Estimates for ideal, clean interfaces

Crystal  Theory  Remark  Work of separation [J/m2]
ThRh3 (100) [Pm-3m] grown on YIr2 (100) [Fd-3m]  ML-estimated r²SCAN+rVV10  -  4.41
HfGeO4 (001) [I4_1/a] grown on MgWO4 (010) [P2/c]  ML-estimated r²SCAN+rVV10  -  1.57
Co (110) [Fm-3m] grown on Ti3Ge (110) [I-4]  ML-estimated r²SCAN+rVV10  -  4.16
Cr2AlC (0001) [P6_3/mmc] grown on FeNi (101) [P4/mmm]  ML-estimated r²SCAN+rVV10  -  5.33
V2AlC (0001) [P6_3/mmc] grown on Ca4Bi2O (001) [I4/mmm]  ML-estimated r²SCAN+rVV10  this method failed a lab check: work of separation  1.58
TaN (100) [Fm-3m] grown on CaBr2 (110) [Pnnm]  ML-estimated r²SCAN+rVV10  this method failed a lab check: work of separation  0.45
Au(001) on Y2O3(110) (bixbyite structure)  ML-estimated r²SCAN+rVV10  this method failed a lab check: a work of adhesion's change between two substrates  1.05
Ca4Al6O13 (100) [I-43m] grown on Ca2PI (10-14) [R-3m]  ML-estimated r²SCAN+rVV10  -  1.18
MoC (10-10) [P-6m2] grown on LaRu2 (110) [Fd-3m]  ML-estimated r²SCAN+rVV10  -  4.56
Cu3Au (111)/CaTiO3 (100) (orthorhombic perovskite structure) stack  ML-estimated r²SCAN+rVV10  this method failed a lab check: a work of adhesion's change between two substrates  0.83
Cu3Au (111)/HfN (001) (rock salt structure) stack  ML-estimated r²SCAN+rVV10  this method has passed no lab check, and failed one on pairs that react  2.71
TiSi2 (010) [Cmcm] grown on CaCl2 (100) [Pnnm]  ML-estimated r²SCAN+rVV10  this method failed a lab check: work of separation  0.62
Ir (111) [Fm-3m] grown on Y2GeO5 (110) [C2/c]  ML-estimated r²SCAN+rVV10  this method failed a lab check: work of separation  1.68
OsAs2 (010) [Pnnm] grown on RbAlF4 (100) [P4/mbm]  ML-estimated r²SCAN+rVV10  -  0.29
Y3Ge5 (010) [Fdd2] grown on HoAs (100) [Fm-3m]  ML-estimated r²SCAN+rVV10  -  1.16
BaAg2 (011) [Imma] grown on Ru (0001) [P6_3/mmc]  ML-estimated r²SCAN+rVV10  -  2.21